Surrogate-model predictions

Formula & Symmetry & Case & Theory & Remark & Result \\
\hline
HfO2 & Pca21 & Re replacing a Hf atom beside F at an O site & estimated HSE06 & shallow levels aren't counted & 0/-1 charge-state transition energy above the VBM 4.7 eV \\
4H-SiC & - & Ge atom occupying a C site beside Al in place of one Si atom & ML-estimated HSE06 & - & binding energy (positive if they attract) (between neutral defects) 0.89 eV \\
β-Ga2O3 & - & Ag on Ga's site next to F on O's site & ML-estimated HSE06 & - & binding energy with pair and constituents neutral 3.8 eV \\
wurtzite GaN & - & complex of Sc occupying one Ga site and substitutional Na on the Ga site at nearest-neighbour separation & ML-estimated HSE06 & - & charge-neutral pair binding energy 0.09 eV \\
α-Al2O3 & - & nearest-neighbour pair of Ta on the Al sublattice and S substituting for O & ML-predicted HSE06 & - & binding energy of the complex formed via S_O(0) + Ta_Al(-2) → S_O–Ta_Al(-2) 0.87 eV \\